Surrogate-model predictions

## P-3m1 Ni2In3 (0001)/P63mc CdSe (0001)A interface
ML-r2SCAN+rVV10 results
remark: this method failed a lab check: work of separation
work of separation: 1.55 J/m²

## Pm-3m ZrIr3 (100)/Cmce BaB2Se6 (001) interface
ML-r2SCAN+rVV10 results
remark: this method failed a lab check: work of separation
work of separation: 2.48 J/m²

## P4/mmm TaRu(110) on Pm-3m HfRu(100)
ML-r2SCAN+rVV10 results
work of separation: 5.47 J/m²

## I4/mmm Pt2Si (100)/P63mc AlN (10-10) interface
ML-r2SCAN+rVV10 results
remark: this method failed a lab check: work of separation
work of separation: 2 J/m²

## Ba (110) on a C54-structured TiSi2 (010) substrate
ML-r2SCAN+rVV10 results
remark: this method has passed no lab check, and failed one on pairs that react
work of separation: 1.99 J/m²

## Sb(0001) on GeO2(101) (rutile structure)
ML-r2SCAN+rVV10 results
remark: this method failed a lab check: a work of adhesion's change between two substrates
work of separation: 0.38 J/m²

## Fd-3m PrPt2(100) on Fm-3m Cu(110)
ML-r2SCAN+rVV10 results
work of separation: 3.04 J/m²

## P6222 NbGe2 (10-10)/Fm-3m Li2S (110) interface
ML-r2SCAN+rVV10 results
remark: this method failed a lab check: work of separation
work of separation: 0.94 J/m²

## Im-3m Cr (110)/R-3m RbHoSe2 (0001) interface
ML-r2SCAN+rVV10 results
remark: this method failed a lab check: work of separation
work of separation: 0.33 J/m²

## Pm-3m Sc3InN (110)/I4/m Nb5Te4 (110) interface
ML-r2SCAN+rVV10 results
work of separation: 1.42 J/m²

## Fm-3m ZrN (100)/P42/mnm MgSb2O6 (100) interface
ML-r2SCAN+rVV10 results
remark: this method failed a lab check: work of separation
work of separation: 3 J/m²

## Pm-3m ThTe (111)/P4/mmm FePt (101) interface
ML-r2SCAN+rVV10 results
work of separation: 3.08 J/m²

## Pnma Sr3GeO(100) on Cmc21 Sr2Nb2O7(010)
ML-r2SCAN+rVV10 results
work of separation: 1.14 J/m²

## C2/c LaNbO4 (22-1)/Fm-3m Li2Te (111) interface
ML-r2SCAN+rVV10 results
work of separation: 0.82 J/m²

## Pm-3m TmAu(100) on Pnma TiSi(210)
ML-r2SCAN+rVV10 results
work of separation: 2.66 J/m²

## P213 PtAl (111)/C2/m TaAs2 (20-1) interface
ML-r2SCAN+rVV10 results
work of separation: 2.4 J/m²